Estimated by a model fitted to DFT

Within ML-r2SCAN+rVV10, Hf(0001) on CoSi2(111) (fluorite type) (remark: this method has passed no lab check, and failed one on pairs that react) is found to have a work of separation of 4.18 J/m².